Estimated by a model fitted to DFT

Q: What does estimated r2SCAN+rVV10 give for the Fm$\bar{3}$m CoSi$_2$(110)/Pm$\bar{3}$m Rb$_3$AuO(110) interface (remark: this method failed a lab check: work of separation)?
A: The work of separation per unit area is 0.62 J/m².

Task: estimate the estimated r2SCAN+rVV10 result for Ca(001) on Nb2O5(110) (B-type pentoxide structure) (remark: this method failed a lab check: a work of adhesion's change between two substrates).
Answer: interface separation energy 2.31 J/m²

Q: What does estimated r2SCAN+rVV10 give for the Fm$\bar{3}$m Co$_2$MnSn(110)/Pnma AlO$_2$H(100) interface (remark: this method failed a lab check: work of separation)?
A: The work of separation per unit area is 0.69 J/m².

Q: What does estimated r2SCAN+rVV10 give for the I4$_1$/amd Sn(110)/Ibam Ti$_6$Ge$_5$(010) interface?
A: The work of separation per unit area is 2.06 J/m².

Task: estimate the estimated r2SCAN+rVV10 result for AgMg(110) in contact with PdCoO$_2$(01$\bar{1}$1) (remark: this method has passed no lab check, and failed one on pairs that react).
Answer: interface separation energy 2.56 J/m²

Q: What does estimated r2SCAN+rVV10 give for I4/mmm TaNi2(001) on R3m MoS2(0001) (remark: this method failed a lab check: work of separation)?
A: The work of separation per unit area is 1.6 J/m².

Q: What does estimated r2SCAN+rVV10 give for the P6/mmm VB$_2$(10$\bar{1}$1)/Fm$\bar{3}$m PrH$_2$(111) interface?
A: The work of separation per unit area is 2.08 J/m².

Task: estimate the estimated r2SCAN+rVV10 result for Pm-3m TmMg(100) on Fm-3m CaO(100) (remark: this method failed a lab check: work of separation).
Answer: work of separation per unit area 1.03 J/m²

Task: estimate the estimated r2SCAN+rVV10 result for Im-3m K(110) on P63/m Nb3Te4(10-10).
Answer: work of separation per unit area 0.79 J/m²

Q: What does estimated r2SCAN+rVV10 give for Sn(100) in contact with V-terminated V$_3$Si(001) (remark: this method has passed no lab check, and failed one on pairs that react)?
A: The interface separation energy is 2.66 J/m².

Task: estimate the estimated r2SCAN+rVV10 result for the Fm$\bar{3}$m La(100)/R$\bar{3}$m HgIn(01$\bar{1}$2) interface.
Answer: work of separation per unit area 2.18 J/m²

Task: estimate the estimated r2SCAN+rVV10 result for I4/mmm MoSi2(101) on I4/mcm Ni2B(211).
Answer: work of separation per unit area 4.18 J/m²

Q: What does estimated r2SCAN+rVV10 give for the P4/mmm MnAl(001)/P$\bar{4}$m2 Ga$_2$AsP(100) [zincblende (110)] interface (remark: this method failed a lab check: work of separation)?
A: The work of separation per unit area is 2.36 J/m².

Q: What does estimated r2SCAN+rVV10 give for RuAl(110) in contact with Ta$_2$B(101) (remark: this method has passed no lab check, and failed one on pairs that react)?
A: The interface separation energy is 4.43 J/m².

Q: What does estimated r2SCAN+rVV10 give for the P6$_3$/mmc Mg(0001)/P6$_3$/mmc ZrNi$_3$(0001) interface?
A: The work of separation per unit area is 2.68 J/m².

Q: What does estimated r2SCAN+rVV10 give for I41/amd YSi2(103) on P4/mmm TaRu(110)?
A: The work of separation per unit area is 3.61 J/m².

Task: estimate the estimated r2SCAN+rVV10 result for Fm-3m Rh2P(110) on Fm-3m TbTe(100).
Answer: work of separation per unit area 1.91 J/m²

Task: estimate the estimated r2SCAN+rVV10 result for C2/m Gd3BiO3(100) on Pnma Sb2S3(100).
Answer: work of separation per unit area 0.93 J/m²

Task: estimate the estimated r2SCAN+rVV10 result for the Pnma TiB(001)/Pm$\bar{3}$m RbCaF$_3$(110) interface (remark: this method failed a lab check: work of separation).
Answer: work of separation per unit area 1.38 J/m²

Task: estimate the estimated r2SCAN+rVV10 result for P63/mmc Mg(0001) on P6/mmm YSi2(11-20).
Answer: work of separation per unit area 1.24 J/m²

Q: What does estimated r2SCAN+rVV10 give for the R$\bar{3}$m CuCrO$_2$(1$\bar{1}$02)/Pnma CaZrO$_3$(100) interface?
A: The work of separation per unit area is 1.2 J/m².

Q: What does estimated r2SCAN+rVV10 give for the P$\bar{3}$m1 PdTe$_2$(0001)/Cmcm TiSi$_2$(001) interface?
A: The work of separation per unit area is 1.16 J/m².

Q: What does estimated r2SCAN+rVV10 give for the F$\bar{4}$3m ZnS(100)/P6$_3$/mmc WS$_2$(0001) interface?
A: The work of separation per unit area is 0.31 J/m².

Task: estimate the estimated r2SCAN+rVV10 result for K(110) on Si2N2O(010) (sinoite structure) (remark: this method failed its lab check).
Answer: interface separation energy 1.21 J/m²

Task: estimate the estimated r2SCAN+rVV10 result for P63/mmc Zr2InN(0001) on Pnna BiTaO4(010) (remark: this method failed a lab check: work of separation).
Answer: work of separation per unit area 2.48 J/m²

Q: What does estimated r2SCAN+rVV10 give for the Fm$\bar{3}$m TbAs(100)/P6$_3$/mmc Sr(10$\bar{1}$1) interface?
A: The work of separation per unit area is 1.31 J/m².

Q: What does estimated r2SCAN+rVV10 give for the Pm$\bar{3}$m TmIn$_3$(100)/I4/mcm TiSb$_2$(110) interface?
A: The work of separation per unit area is 1.77 J/m².

Q: What does estimated r2SCAN+rVV10 give for C2/c ZrMo2O8(001) on Fddd Ag2SO4(011)?
A: The work of separation per unit area is 0.67 J/m².

Q: What does estimated r2SCAN+rVV10 give for the I4/mmm NbPd$_3$(001)/Pnnm CuSe$_2$(010) interface?
A: The work of separation per unit area is 3.01 J/m².

Task: estimate the estimated r2SCAN+rVV10 result for the P6$_3$/mmc TaS$_2$(0001)/Pm$\bar{3}$m CoAl(110) interface.
Answer: work of separation per unit area 1.93 J/m²

Q: What does estimated r2SCAN+rVV10 give for the Pm$\bar{3}$m TbZn(100)/Pnma Co$_2$Si(001) interface?
A: The work of separation per unit area is 3.68 J/m².

Q: What does estimated r2SCAN+rVV10 give for F-43m ZnS(100) on R-3m CdCN2(01-12)?
A: The work of separation per unit area is 0.69 J/m².